# Machine-learning estimates for real and hypothetical materials

ML-r2SCAN and r2SCAN+rVV10 run on monoclinic KSnSbTe3 [No. 11] finished: high-frequency dielectric constant = 13.7
ML-r2SCAN+rVV10 run on non-crystalline tantalum silicon oxide (Si/(Ta+Si) = 0.04) (remark: a learned potential made the glass) finished: Young's modulus of elasticity = 91 GPa
ML-r2SCAN+rVV10 run on orthorhombic Ba4LaY3Mn4Te16 [No. 36] finished: estimated band gap Eg = 0.00 eV
ML-r²SCAN run on Sc2Mg3 [R-3m] finished: Drude plasma energy ħΩ_p = 3.42 eV
ML-r²SCAN run on monoclinic Ra2SrGePO3 [No. 11] finished: mh* = 1.07 m0
ML-r2SCAN with hybrid band edges run on Si/amorphous Ga0.7Er0.3O1.5 interface (remark: a learned potential made the glass; this method failed a lab check; 4f levels left out) finished: conduction band offset (Ga0.7Er0.3O1.5 minus Si) = 0.15 eV
ML-r2SCAN+rVV10 with HSE06 band edges run on Bi(0001)/La2SiO5(−101) interface finished: Schottky barrier height for electrons = 3.26 eV
ML-r2SCAN+rVV10 with HSE06 band edges run on RuS2(100) [Pa-3] with a MgSiAs2(001) [I-42d] overlayer finished: valence-band edge of MgSiAs2 above that of RuS2 = 0.79 eV